This document contains no calculations or measurements, only machine-learned estimates of what each named method would give. Some random noise has been added.

The table lists the estimated HSE06 binding energy (positive if they attract) (between neutral defects) for the Ru-Pt pair (Ru_i–Pt_Sn) in α-SnO as 1.94 eV.
Estimated HSE06 predicts the E_b (energy released on pairing) for neutral defects for a Br–Ga defect pair (Br_Si–Ga_Ge) in zinc-blende Si₀.₅Ge₀.₅ (ordered arrangement of the alloy atoms) to be about 1.7 eV.
Going by estimated HSE06, the binding energy (positive if they attract) (between neutral defects) for an interstitial silver atom paired with an interstitial vanadium atom in diamond-cubic germanium should be about 0.8 eV.
Note on B on In's site next to interstitial Pd in bixbyite In2O3 (Ia-3): E_bind for neutral pair from neutral constituents (positive if bound) with estimated HSE06 is 2.2 eV.
Method: estimated r2SCAN; property: segregation energy per atom (most stable interface position minus a position inside the semiconductor); structure: a single Sn atom replacing Si at the ZrGe/Si(111) interface (remark: an idealized interface); value: about -0.5 eV.
The estimated r2SCAN number for the dopant segregation energy of one Au atom in an interstitial position at the buried interface of Ni4B3-covered Si(001) (remark: an idealized interface) is -3.0 eV.
The value we adopt for the estimated HSE06 binding energy E_b for neutral pair from neutral constituents (positive = bound) of Br on Si's site next to Sb on Si's site in diamond cubic Si (Fd-3m) is 1.1 eV.
Within estimated HSE06, the E_bind for neutral pair from neutral constituents (positive = bound) for the Fe-Sc pair (Feᵢ–Scᵢ) in rutile germania (P4₂/mnm) comes to about -0.7 eV.
For reference, the estimated r2SCAN segregation energy (final minus initial energy as the dopant leaves the semiconductor interior for the best interface site) for the PdGe/Si(111) interface with O at an interstitial site (remark: an idealized interface) is about 0.1 eV.
Applied to the interface between Sb(0001) and TaSi2(10-11) containing 8.1 H atoms per square nanometre (remark: not checked against measurements), estimated r2SCAN gives the work of separation (relaxed, with the impurity staying on whichever surface gives the lower energy) as 0.4 J m-2.
For a dopant-vacancy complex of composition Mg2BiV in diamond cubic Si (Fd-3m) (remark: all defects neutral), the total vacancy-dopant binding energy at the estimated HSE06 level of theory is 6.1 eV.
Using estimated HSE06, we find that the complex binding energy (energy released on pairing) for neutral defects for Niᵢ–Mnᵢ in A-La₂O₃ is 1.4 eV.
What does estimated HSE06 give for the interstitial detachment energy (cost of moving the added interstitial far from the cluster, all species neutral) of a single Co interstitial attached to a vacant site bordered by four Mg in substitutional positions in diamond-cubic Ge (Fd-3m)? 2.2 eV.
If you need the film-substrate work of separation (including relaxation, with the impurity remaining on the surface where it is more stable) for the interface between Ni(111) and SnO2(100) containing 0.54 ML of B (remark: this method failed a lab check: a work of adhesion's change between two substrates), estimated r²SCAN+rVV10 gives about 2.9 J m-2.
The short answer is that the estimated r2SCAN segregation energy (final minus initial energy as the dopant leaves the semiconductor interior for the best interface site) for the Li_i defect at the buried interface of a-Dy2O3-covered SiGe(001) (remark: an idealized interface; a learned potential made the glass) is -1.46 eV.
The table lists the estimated HSE06 incremental binding energy (separate cluster and interstitial minus the combined complex, all neutral) for the defect in diamond-cubic Ge (Fd-3m) made by adding one Cu atom in an interstitial position to a dopant-vacancy complex of composition As4V as 2.95 eV.
Note that the estimated HSE06 association energy for neutral pair from neutral constituents (energy released on pairing) for a defect pair of interstitial silver and interstitial fluorine in ferroelectric orthorhombic HfO2 is 4.39 eV.
